Approximate values from a learned model for known or invented materials.

Calculations on monolayer GaS on Bi(01-12) with ML-r²SCAN+rVV10 with HSE06 band edges (remark: this method failed a lab check) yield an electron Schottky barrier of 0.62 eV. Calculations on RaMn2(P2O7)2 in P-1 with ML-r²SCAN+U yield a conduction-band effective mass of 4.1 m₀.